| formula | symmetry | system | theory | lattice thermal conductivity without isotope scattering [W/m·K] |
|---|---|---|---|---|
| triclinic Na3CdFe3SiO9 | #2 | calculated at 300 K | ML-r2SCAN+U | 1.88 |
| monoclinic K2TlF3 | #12 | calculated at 300 K | ML-r2SCAN | 1.03 |
| monoclinic K2PbCl8 | #12 | calculated at 300 K | ML-r2SCAN+rVV10 | 0.48 |
| Ca5Hf2CO11 | Pbam | at 300 K | ML-r2SCAN | 2.87 |